Estimated by a model fitted to DFT

With ML-estimated HSE06, we obtain for Sc on Al's site next to interstitial K in wurtzite AlN (P63mc) an equilibrium binding energy at the conduction band's bottom of 0.73 eV.
With estimated HSE06, we obtain for Al on Zn's site next to P on Zn's site in B4 ZnO a binding energy for all-neutral constituents of -0.45 eV.
Calculations on the first-neighbour pair formed by an extra F atom between lattice sites and Sn on the Hf sublattice in ferroelectric orthorhombic HfO2 with ML-HSE06 yield a binding energy for Sn_Hf(0) + F_i(+1) → Sn_Hf–F_i(+1) of 0.13 eV.
Calculations on the 1NN complex of As occupying one Si site with one K atom in an interstitial position in 4H-SiC with surrogate HSE06 yield a binding energy (positive if they attract) (As_Si(+1) + K_i(+1) + 2 e⁻ → As_Si–K_i(0)) of 0.27 eV.
With estimated HSE06, we obtain for substitutional Se on the Si site immediately neighbouring the Ag_Si substitutional defect in diamond cubic Si (Fd-3m) a pair binding energy (Ag_Si(-1) + Se_Si(+1) → Ag_Si–Se_Si(0)) of 2.13 eV.
With ML-predicted HSE06, we obtain for a Zn_Si substitution beside Mg in place of one Si atom in β-Si3N4 a Fermi-level-dependent binding energy at mid-gap of -2.09 eV.
With estimated HSE06, we obtain for the nearest-neighbour pair of Lu on the Hf sublattice and one Mg atom in place of a host Hf atom in HfZrO4 (Pc) (an ordered alloy) a binding energy for all-neutral constituents of 1.12 eV.
Calculations on the nearest-neighbour configuration of one Y atom in place of a host Ga atom and Si substituting for Ga in wurtzite GaN with surrogate HSE06 yield a charge-neutral pair binding energy of 0.14 eV.
With ML-HSE06, we obtain for a nearest-neighbor pair of scandium in place of one carbon atom and gold in place of one carbon atom in diamond a complex binding energy for total charge -1 of 4.21 eV.
Calculations on Be at a site normally held by Al in the first coordination shell of substitutional Zn on the Al site in rhombohedral LaAlO3 (R-3c) with ML-predicted HSE06 yield a binding energy in the neutral charge state of 0.57 eV.
With estimated HSE06, we obtain for interstitial Be in the first coordination shell of As at a site normally held by B in hexagonal BN a fixed-charge binding energy (q = +2) of 1.11 eV.
With ML-HSE06, we obtain for substitutional Ga on the Mo sublattice paired with a Na interstitial in 2H-MoS2 a charge-neutral pair binding energy of 1.9 eV.
Calculations on a C_Al substitution paired with a Cd_Al substitution in corundum (Al2O3) with ML-estimated HSE06 yield a binding energy for all-neutral constituents of 4.69 eV.
With ML-predicted HSE06, we obtain for an interstitial N atom as a nearest neighbour of a vacancy left by a missing Zn atom in sphalerite (ZnS) a binding energy (attraction positive) for v_Zn(-2) + N_i(0) → v_Zn–N_i(-2) of 0.77 eV.
With ML-estimated HSE06, we obtain for a P atom occupying an Y site next to a Co_i interstitial in C-type Y2O3 a binding energy (positive if they attract) (P_Y(-2) + Co_i(0) → P_Y–Co_i(-2)) of 1.83 eV.
Calculations on Hf substituting for Sn in the first coordination shell of one Ti atom in place of a host Sn atom in rutile SnO2 with ML-predicted HSE06 yield a stabilization energy of the pair in Hf_Sn(0) + Ti_Sn(0) → Hf_Sn–Ti_Sn(0) of 0.14 eV.
With ML-predicted HSE06, we obtain for an aluminum atom occupying a gallium site next to an extra, interstitial hydrogen atom in zinc-blende GaAs (F-43m) a reaction energy gain for Al_Ga(0) + H_i(-1) → Al_Ga–H_i(-1) of 0.24 eV.
With surrogate HSE06, we obtain for a nearest-neighbor pair of a S atom occupying an O site and a Mg_Ge substitution in quartz-type GeO2 a binding energy (attraction positive) for Mg_Ge(0) + S_O(0) → Mg_Ge–S_O(0) of 2.74 eV.
With surrogate HSE06, we obtain for the Sr-on-Ga substitution and the Ga_i defect on neighbouring sites in β-Ga2O3 a binding energy (positive if they attract) (Sr_Ga(-1) + Ga_i(+3) → Sr_Ga–Ga_i(+2)) of 1.67 eV.
Calculations on Ca in place of one In atom paired with Mo replacing an In atom in bixbyite In2O3 (Ia-3) with ML-predicted HSE06 yield a pair binding energy at total charge +1 of 0.97 eV.
With estimated HSE06, we obtain for a magnesium atom occupying a silicon site paired with a Cu_i interstitial in ZrSiO4 (I41/amd) a fixed-charge binding energy (q = -1) of 1.28 eV.
With surrogate HSE06, we obtain for a single Sc atom replacing Ge directly beside the V_Si defect in SiGe, ordered as zinc blende (the real alloy is random) a binding energy (positive if they attract) (between neutral defects) of 1.59 eV.
With surrogate HSE06, we obtain for P on the Sb sublattice and interstitial Cr side by side in zinc-blende GaSb (F-43m) a binding energy at E_F = mid-gap of 0.2 eV.
Calculations on Ca in place of one Be atom next to Li replacing a Be atom in wurtzite BeO (P63mc) with ML-HSE06 yield an energy released by the reaction Ca_Be(-2) + Li_Be(-1) → Ca_Be–Li_Be(-3) of -0.62 eV.
With surrogate HSE06, we obtain for the F_P-N_i pair in zinc-blende InP a binding energy of the pair in charge state 0 of 1.81 eV.
With surrogate HSE06, we obtain for a complex of a silicon atom occupying a zirconium site and tungsten at a zirconium site in monoclinic ZrO2 a binding energy associated with Si_Zr(-2) + W_Zr(-1) → Si_Zr–W_Zr(-3) of -0.26 eV.
With ML-predicted HSE06, we obtain for the nearest-neighbour configuration of the Ca_Ce substitutional defect and one Cr atom in an interstitial position in cubic CeO2 a binding energy of the complex formed via Ca_Ce(-2) + Cr_i(+4) → Ca_Ce–Cr_i(+2) of 1.94 eV.
With estimated HSE06, we obtain for the La_Zn-N_i pair in zinc-blende ZnSe (F-43m) a binding energy (positive if they attract) (Fermi level at the valence band's top) of -0.13 eV.
Calculations on the nearest-neighbour configuration of Si on the Ga sublattice and Zn occupying one In site in CuAu-I ordered InGaAs2 (P-4m2) (an ordered alloy) with ML-estimated HSE06 yield a binding energy (positive if they attract) (between neutral defects) of 0.91 eV.
With estimated HSE06, we obtain for the C_La-F_O pair in hexagonal La2O3 an energy gain upon C_La(+1) + F_O(+1) → C_La–F_O(+2) of 0.45 eV.
Calculations on the Sc_Cu-F_i complex in cuprite Cu2O with estimated HSE06 yield a binding energy at E_F = mid-gap of 1.46 eV.